{"formula": "non-crystalline Si10As22Te56Se12", "xc": "ML-HSE06", "remark": "a learned potential made the glass", "predicted Eg (without band tails) [eV]": 1.5}
{"formula": "non-crystalline 31.2La2O3·29.4Ta2O5·22.9Al2O3·16.5SiO2", "xc": "ML-r2SCAN", "remark": "a learned potential made the glass", "predicted energy gap including band tails [eV]": 4.1}
{"formula": "non-crystalline Ga23As10S67", "xc": "ML-r2SCAN+D3", "remark": "a learned potential made the glass", "predicted Eg (without band tails) [eV]": 1.8}
{"formula": "non-crystalline Si0.51Y0.28Sc0.21O1.457N0.199", "xc": "ML-r2SCAN", "remark": "a learned potential made the glass", "predicted energy gap including band tails [eV]": 3.8}
{"formula": "amorphous Mg66Al34 oxide", "xc": "ML-HSE06", "remark": "a learned potential made the glass", "predicted energy gap including band tails [eV]": 4.5}
{"formula": "amorphous Sb61Y30Mg9 oxynitride with 7% N", "xc": "ML-r2SCAN", "remark": "a learned potential made the glass", "predicted energy gap including band tails [eV]": 2.7}
{"formula": "non-crystalline Si0.72Al0.16Ta0.12O1.095N0.59", "xc": "ML-HSE06", "remark": "a learned potential made the glass", "predicted energy gap including band tails [eV]": 3.6}
{"formula": "amorphous Al55Si45 oxynitride with 18% N", "xc": "ML-r2SCAN", "remark": "a learned potential made the glass", "predicted energy gap including band tails [eV]": 3.6}
{"formula": "amorphous Ge11Sb12Se58Te19", "xc": "ML-r2SCAN+D3", "remark": "a learned potential made the glass", "predicted Eg (without band tails) [eV]": 1.3}
{"formula": "non-crystalline Te33Se67", "xc": "ML-r2SCAN+D3", "remark": "a learned potential made the glass", "predicted Eg (without band tails) [eV]": 1.1}
{"formula": "non-crystalline Ge42Si26Te17Se15", "xc": "ML-HSE06", "remark": "a learned potential made the glass", "predicted Eg (without band tails) [eV]": 1.6}
{"formula": "non-crystalline Ge19Si14As24S43", "xc": "ML-HSE06", "remark": "a learned potential made the glass", "predicted Eg (without band tails) [eV]": 2.3}